Properties predicted by machine learning for known or invented materials:

ML-r²SCAN run on NaRb₂P₃O₉ (P1) finished: bulk modulus = 25.1 GPa
ML-r2SCAN+rVV10 with HSE06 band edges run on F-43m GaP(110) on P42/mnm MgTa2O6(100) finished: valence offset (film less substrate) = 3.10 eV
ML-r2SCAN+rVV10 run on PbZrO₃(100)/ErAuSn(110) stack (remark: this method failed a lab check) finished: work of separation = 1.21 J/m²
ML-r²SCAN run on Sc3AlRh2 (P4/mmm) finished: shear modulus = 49 GPa